(100) GdLiO<sub>2</sub> surface in I4<sub>1</sub>/amd, from the bulk band edges by ML-r2SCAN meta-GGA -> ionization energy 4.75 eV
(001) CdCsLaS<sub>3</sub> surface in Cmcm, from the bulk band edges by ML-r2SCAN meta-GGA -> ionization energy 5.28 eV
C28H34 in P-1, (01-1) surface, from the bulk band edges by ML-HSE06 hybrid DFT -> ionization energy 5.25 eV
Bi2NiGeO6 in P21/c, (10-2) surface, from the bulk band edges by ML-HSE06 hybrid DFT -> ionization energy 5.90 eV
(11-20) AlO<sub>3</sub>Sc surface in P6<sub>3</sub>cm, from the bulk band edges by ML-r2SCAN meta-GGA -> ionization energy 6.67 eV
(21-31) As<sub>2</sub>CaO<sub>6</sub> surface in P-31m, from the bulk band edges by ML-r2SCAN meta-GGA -> ionization energy 8.15 eV
(33-1) AsS<sub>2</sub>Tl surface in Cc, from the bulk band edges by ML-HSE06 hybrid DFT -> ionization energy 5.54 eV
(10-17) AgF<sub>2</sub>H surface in R-3m, from the bulk band edges by ML-HSE06 hybrid DFT -> ionization energy 7.83 eV